Estimates for ideal, clean interfaces

Formula	Method	Remark	Interfacial work of separation [J/m^2]
film of cubic NbRh$_{3}$ (111) on cubic HoTl (110)	estimated r2SCAN+rVV10	-	3.45
film of cubic Al (100) on trigonal CuScS$_{2}$ (11-20)	estimated r2SCAN+rVV10	this method failed a lab check: work of separation	0.95
P63/mmc Tm(10-11) on P63/mcm Ti5Si3(0001)	estimated r2SCAN+rVV10	-	2.92
film of cubic GaP (110) on monoclinic LaTaO$_{4}$ (100)	estimated r2SCAN+rVV10	-	0.9
Fm-3m Ar(100) on I-42d AgInTe2(110)	estimated r2SCAN+rVV10	-	0.14
film of orthorhombic ScGe (010) on hexagonal LaCu$_{2}$ (0001)	estimated r2SCAN+rVV10	-	2.34
film of cubic Pt (111) on tetragonal HgCdTe$_{2}$ (100) [zincblende (110)]	estimated r2SCAN+rVV10	this method failed a lab check: work of separation	1.65
film of orthorhombic HfTe$_{5}$ (010) on orthorhombic PdSi (101)	estimated r2SCAN+rVV10	-	0.75
Fm-3m Ir(100) on Pnma PtSi(011)	estimated r2SCAN+rVV10	-	4.43
film of tetragonal Pd$_{4}$Se (100) on orthorhombic PdGe (011)	estimated r2SCAN+rVV10	-	3.21
film of monoclinic Ga$_{2}$Se$_{3}$ (010) on cubic ScNiSb (110)	estimated r2SCAN+rVV10	-	1.29
film of cubic V (110) on orthorhombic Si$_{2}$N$_{2}$O (110)	estimated r2SCAN+rVV10	this method failed a lab check: work of separation	2.85
P213 RuSi(100) on P213 OsSi(110)	estimated r2SCAN+rVV10	-	3.86
film of cubic CuAu$_{3}$ (110) on orthorhombic Ag$_{3}$PS$_{4}$ (100)	estimated r2SCAN+rVV10	this method failed a lab check: work of separation	1.23
film of cubic ZrRh$_{3}$ (111) on cubic InSb (111)A	estimated r2SCAN+rVV10	this method failed a lab check: work of separation	2.58
film of cubic CoAl (110) on monoclinic Al$_{2}$O$_{3}$ (100)	estimated r2SCAN+rVV10	this method failed a lab check: work of separation	0.53
P6/mmm LaZn5(11-21) on R-3c GaBO3(10-11)	estimated r2SCAN+rVV10	this method failed a lab check: work of separation	1.59
film of cubic PdAs$_{2}$ (100) on hexagonal Ta$_{4}$AlC$_{3}$ (0001)	estimated r2SCAN+rVV10	-	3.29
film of tetragonal CrO$_{2}$ (110) on orthorhombic TiB (001)	estimated r2SCAN+rVV10	-	5.44
film of tetragonal NbGa$_{3}$ (001) on cubic ZnAl$_{2}$O$_{4}$ (100)	estimated r2SCAN+rVV10	this method failed a lab check: work of separation	1.4
film of tetragonal ZrAl$_{3}$ (101) on cubic V (100)	estimated r2SCAN+rVV10	-	3.65
film of tetragonal TaAs (103) on orthorhombic Pd$_{7}$Se$_{4}$ (100)	estimated r2SCAN+rVV10	-	2.09
Fm-3m Yb(100) on F-43m AlAs(100)	estimated r2SCAN+rVV10	this method failed a lab check: work of separation	1.79
film of cubic ScPt$_{3}$ (111) on tetragonal CuAlSe$_{2}$ (103)	estimated r2SCAN+rVV10	this method failed a lab check: work of separation	1.94
Ce(111) on LaGaO3(100) (orthorhombic perovskite structure)	estimated r2SCAN+rVV10	this method failed a lab check: a work of adhesion's change between two substrates	2.45
film of tetragonal V$_{3}$B$_{2}$ (100) on cubic ScNi$_{2}$ (111)	estimated r2SCAN+rVV10	-	4.92
film of orthorhombic ZrSi$_{2}$ (010) on tetragonal Cu$_{2}$ZnSnSe$_{4}$ (001)	estimated r2SCAN+rVV10	this method failed a lab check: work of separation	2.56
film of cubic Pt (111) on cubic Na$_{2}$Te (111)	estimated r2SCAN+rVV10	this method failed a lab check: work of separation	1.07
film of cubic Mg$_{2}$Si (111) on orthorhombic Cs$_{2}$S$_{3}$ (110)	estimated r2SCAN+rVV10	-	0.33
film of tetragonal HfH$_{2}$ (112) on cubic Lu$_{2}$Ti$_{2}$O$_{7}$ (100)	estimated r2SCAN+rVV10	this method failed a lab check: work of separation	1.61
film of hexagonal ZrTe (11-20) on tetragonal AgAlTe$_{2}$ (103)	estimated r2SCAN+rVV10	this method failed a lab check: work of separation	1.1
CoAl (110) bonded to NiSi (011)	estimated r2SCAN+rVV10	this method has passed no lab check, and failed one on pairs that react	3.58